Values estimated by a neural network.

We ran ML-r²SCAN with HSE06's shift on amorphous Si71Y20La9 oxynitride with 50% N (remark: a learned potential made the glass; this method failed a lab check) and found that its predicted band gap energy by the Tauc method is 4.62 eV.
We ran ML-r²SCAN with HSE06's shift on non-crystalline Se80Ga18S2 (remark: a learned potential made the glass; this method failed a lab check) and found that its predicted band gap energy by the Tauc method is 1.33 eV.